README: all listed values are machine-learned estimates of what the stated method would give and should not be cited as calculations or measurements. Some random noise has been added.

Property: binding energy (positive if they attract) (between neutral defects); system: N on O's site next to Ti on Al's site in rhombohedral LaAlO3 (R-3c); ML-predicted HSE value: 3.7 eV.
The ML-predicted HSE prediction for the binding energy (energy released on pairing) for neutral pair from neutral constituents of a vacancy of Ce next to interstitial Li in ceria (CeO2) (Fm-3m) is 4.1 eV.
The ML-predicted r²SCAN result for the interface segregation energy (referenced to the dopant inside the semiconductor, negative if the best interface site attracts it) of the C_Si substitutional defect at the Si(001) face beneath a layer of YNi (remark: an idealized interface) is about -0.2 eV.
In this work, the binding energy (positive if they attract) (between neutral defects) for the carbon–bismuth complex (CF–BiF) in fluorite CaF<sub>2</sub> at the ML-predicted HSE level is 3.5 eV.
The entry for the copper vacancy adjacent to an interstitial nitrogen atom in Cu2O (#224) records the ML-predicted HSE binding energy of the complex (positive if bound) for neutral defects as 0.97 eV.
For the interstitial-to-cluster binding energy of a vacancy decorated with three S on adjacent substitutional sites in Si after capturing an interstitial Li atom (remark: all defects neutral), ML-predicted HSE yields about 1.9 eV.
ML-predicted r2SCAN+rVV10 predicts the film-substrate work of separation (including relaxation, with the impurity remaining on the surface where it is more stable) for the Cu(111)/RuO2(100) (rutile structure) boundary decorated with Cr at a coverage of 0.40 ML (remark: this method has passed no lab check, and failed one on pairs that react) to be about 1.5 J/m^2.
When a substitutional Bi atom at the Si(001) face beneath a layer of YGa6 (relaxed from COD 1523759) (remark: an idealized interface) is treated with ML-predicted r²SCAN, the interface segregation energy is about -1.3 eV.
